Surrogate-model predictions

Calculations on cubic CaO(100) on an orthorhombic perovskite NaMgF₃(010) substrate with ML-predicted r²SCAN+rVV10 yield a work of separation of 0.68 J/m². With ML-predicted r²SCAN+rVV10, we obtain for hexagonal Co(101̄1) on a cubic ScPt(110) substrate a work of separation of 3.27 J/m². Calculations on Fm-3m TaC(100) on Pm-3m TbZn(110) with ML-predicted r²SCAN+rVV10 yield a work of separation of 2.33 J/m². Calculations on orthorhombic TiSi(210) on a monoclinic MgWO₄(010) substrate with ML-predicted r²SCAN+rVV10 (remark: this method failed a lab check: work of separation) yield a work of separation of 0.79 J/m². Calculations on Chevrel-phase Mo₃Te₄(011̄2) on a face-centered cubic Pd(111) substrate with ML-predicted r²SCAN+rVV10 yield a work of separation of 1.57 J/m². With ML-predicted r²SCAN+rVV10, we obtain for D0a Cu₃Al(001) on a cubic SrF₂(111) substrate (remark: this method failed a lab check: work of separation) a work of separation of 0.48 J/m². Calculations on R-3c Ti2O3(11-20) on P63mc CdSe(10-10) with ML-predicted r²SCAN+rVV10 (remark: this method failed a lab check: work of separation) yield a work of separation of 0.63 J/m². Calculations on monoclinic Ta₂Te₃(201̄) on a hexagonal BeO(101̄0) substrate with ML-predicted r²SCAN+rVV10 (remark: this method failed a lab check: work of separation) yield a work of separation of 0.31 J/m².